Machine-learning estimates, not calculations

{"compound": "θ-aluminium oxide", "system": "N_i diffusion, q = +1", "method": "ML-predicted r²SCAN", "migration barrier [eV]": 1.56}
{"compound": "fluorite-type calcium difluoride", "system": "Be_i diffusion, q = +2", "method": "ML-HSE", "migration barrier [eV]": 0.96}
{"compound": "zincblende gallium monophosphide", "system": "Sn_i diffusion, q = 0", "method": "ML-predicted r²SCAN", "migration barrier [eV]": 0.83}
{"compound": "cuprite dicopper oxide", "system": "Ti_i diffusion, q = +4", "method": "ML-predicted r²SCAN", "migration barrier [eV]": 0.72}
{"compound": "3C-carborundum", "system": "tantalum–vacancy pair moving on the silicon sublattice, q = +2", "method": "ML-r²SCAN", "migration barrier [eV]": 5.65}
{"compound": "rutile germanium oxide", "system": "cadmium–vacancy pair moving on the germanium sublattice, q = -6", "method": "surrogate HSE", "migration barrier [eV]": 2.52}
{"compound": "α-quartz silicon(IV) oxide", "system": "selenium–vacancy pair moving on the oxygen sublattice, q = +2", "method": "estimated r²SCAN", "migration barrier [eV]": 3.94}
{"compound": "rocksalt magnesium monoxide", "system": "Mn_i diffusion, q = 0", "method": "ML-predicted r²SCAN", "migration barrier [eV]": 0.25}
{"compound": "zincblende zinc telluride", "system": "H_i diffusion, q = +1", "method": "estimated r²SCAN", "migration barrier [eV]": 0.51}
{"compound": "bulk 2H-tungsten(IV) selenide", "system": "S_i diffusion, q = +2", "method": "surrogate r²SCAN", "migration barrier [eV]": 1.09}
{"compound": "LaAlO3", "space_group": "R-3c", "system": "W migration by the interstitial mechanism, rhombohedral, charge +6", "method": "ML-r²SCAN", "migration barrier [eV]": 3.78}
{"compound": "fluorite-type cobalt disilicide", "system": "arsenic–vacancy pair moving on the cobalt sublattice", "method": "ML-estimated r²SCAN", "migration barrier [eV]": 2.79}
{"compound": "zincblende cadmium(II) telluride", "system": "bromine–vacancy pair moving on the tellurium sublattice, q = +1", "method": "ML-HSE", "migration barrier [eV]": 1.85}
{"compound": "wurtzite beryllium monoxide", "system": "Pt_i diffusion, q = +2", "method": "surrogate HSE", "migration barrier [eV]": 1.71}
{"compound": "zincblende boron monoarsenide", "system": "Cu_i diffusion, q = +2", "method": "ML-predicted r²SCAN", "migration barrier [eV]": 1.32}
{"compound": "anatase titanium(IV) oxide", "system": "Mn_i diffusion, q = +1", "method": "surrogate r²SCAN", "migration barrier [eV]": 0.89}
{"compound": "zircon-type hafnium(IV) silicate", "system": "Ag_i diffusion, q = +2", "method": "estimated HSE", "migration barrier [eV]": 0.32}
{"compound": "bixbyite yttrium(III) oxide", "system": "arsenic–vacancy pair moving on the oxygen sublattice, q = -1", "method": "ML-r²SCAN", "migration barrier [eV]": 2.59}
{"compound": "bixbyite indium sesquioxide", "system": "copper–vacancy pair moving on the indium sublattice, q = -4", "method": "surrogate r²SCAN", "migration barrier [eV]": 1.91}
{"compound": "bulk 2H-molybdenum(IV) sulfide", "system": "H_i diffusion, q = +1", "method": "ML-predicted r²SCAN", "migration barrier [eV]": 0.54}
{"compound": "wurtzite gallium mononitride", "system": "S_i diffusion, q = -2", "method": "ML-estimated HSE", "migration barrier [eV]": 1.27}
{"compound": "monoclinic hafnium dioxide", "system": "iron–vacancy pair moving on the hafnium sublattice, q = -3", "method": "ML-estimated HSE", "migration barrier [eV]": 3.18}
{"compound": "wurtzite zinc monoxide", "system": "He_i diffusion, q = +2", "method": "surrogate r²SCAN", "migration barrier [eV]": 1.1}
{"compound": "rutile tin(IV) oxide", "system": "arsenic–vacancy pair moving on the oxygen sublattice, q = -1", "method": "ML-predicted r²SCAN", "migration barrier [eV]": 3.03}